Machine-learning estimates for possibly hypothetical materials

Calculations on Mg3Co (I4/mmm) with ML-r²SCAN yield a states at the Fermi level of 0.298 per eV per atom.